The following values are all machine-learning estimates of the named functional's results, rather than calculations or measurements. Some random noise has been added.

For the work of adhesion (energy per area to part the interface into relaxed surfaces, leaving the impurity where the energy is lower) of the TiN(001)/Mo-ended A15-type Mo3Si(110) stack with 12.9 atoms/nm² of Ti between the layers (remark: not checked against measurements), ML-predicted r2SCAN yields about 2.0 J/m2.
In the ML-predicted r2SCAN description of the Ni(111)/HfO2(001) (baddeleyite structure) junction incorporating 1.3e15 atoms/cm² of S (remark: not checked against measurements), the work of separation is about 0.1 J/m².
The ML-predicted r2SCAN number for the relaxed adhesion energy (work per area to split the interface, minimized over which surface keeps the impurity) of the Pb(111)/V-ended 211 MAX-type V2AlC(0001) stack with 10.7 atoms/nm² of F between the layers (remark: not checked against measurements) is 0.24 J/m².
Checked the ML-predicted r2SCAN+rVV10 interfacial work of separation (both surfaces relaxed, impurity retained by the one that binds it more strongly) for the Cu3Au(111)/MgO(001) (rock salt structure) interface with 11.4 Cl atoms per square nanometre (remark: this method failed a lab check: a work of adhesion's change between two substrates) and got 0.49 J/m2.
Checked the ML-predicted r2SCAN+rVV10 relaxed film-substrate work of separation for LaAlO3(10-14) (rhombohedral perovskite structure) coated with Ag(111), with O at an areal density of 12.3 nm^-2 at the boundary (remark: this method failed a lab check: a work of adhesion's change between two substrates) and got 1.4 J/m2.
Applied to Mo(110)/CoSi(110) (FeSi structure) with 13.5 atoms of S per square nanometre between film and substrate (remark: not checked against measurements), ML-predicted r2SCAN gives the work of separation as 1.3 J/m².
The relaxed interfacial work of separation that ML-predicted r2SCAN+rVV10 assigns to ruthenium diboride-type RuB2(110) covered first with 1.4e15 atoms/cm² of O and then with Ir(001) (remark: this method has passed no lab check, and failed one on pairs that react) is 0.80 J/m2.
The separation energy per unit area (after relaxation, impurity kept on the side that minimizes the energy) for BaO-ended BaTiO3(001) (cubic perovskite structure) coated with Mo(110), with an amount of S equivalent to 0.89 ML at the boundary (remark: not checked against measurements), according to ML-predicted r2SCAN, is 0.17 J/m².
Within ML-predicted r2SCAN, the relaxed adhesion energy (work per area to split the interface, minimized over which surface keeps the impurity) for the Cu(001)/TiO2-ended BaTiO3(001) (cubic perovskite structure) junction incorporating 6.3 atoms/nm² of B (remark: not checked against measurements) comes to 1.81 J/m2.
For an interface holding 13.3 atoms/nm² of N between Au(111) and tungsten carbide-type MoC(10-10) (remark: this method has passed no lab check, and failed one on pairs that react), we find the ML-predicted r2SCAN+rVV10 relaxed interfacial work of separation to be about 0.4 J/m².
Checked the ML-predicted r2SCAN relaxed film-substrate work of separation for PtCoO2(11-20) (delafossite structure) coated with Ce(111), with Ti at a coverage of 2/3 ML at the boundary (remark: not checked against measurements) and got about 2.8 J/m².
Checked the ML-predicted r2SCAN work of separation after relaxation for the interface between W(110) and Pd2Si(11-21) (Fe2P structure) containing O at a dose of 1.3e15 cm^-2 (remark: not checked against measurements) and got 0.51 J/m2.
The ML-predicted r2SCAN+rVV10 number for the relaxed separation work of a film of Au(111) on Ti-ended aluminium diboride-type TiB2(0001) with 7.2e14 Mg atoms per square centimetre at the interface (remark: this method has passed no lab check, and failed one on pairs that react) is 3.28 J/m².
Here the interfacial work of separation (both surfaces relaxed, impurity retained by the one that binds it more strongly) for Sb(0001) on Mo-ended Mo3Si(001) (A15 structure) with 1.17 ML of B trapped beneath the film (remark: this method has passed no lab check, and failed one on pairs that react) is given by ML-predicted r2SCAN+rVV10 as about 1.55 J/m².
In the ML-predicted r2SCAN description of a layer of TiN(001) on a substrate of WB(112) (α-MoB structure) with 2.6 atoms/nm² of Al sandwiched between them (remark: not checked against measurements), the relaxed interfacial work of separation is about 1.0 J/m2.
The short answer is that the ML-predicted r2SCAN work of separation after relaxation for Nb(110) on tetragonal zirconia-type ZrO2(101) with 4.4 atoms of H per square nanometre between them (remark: not checked against measurements) is 1.3 J/m².
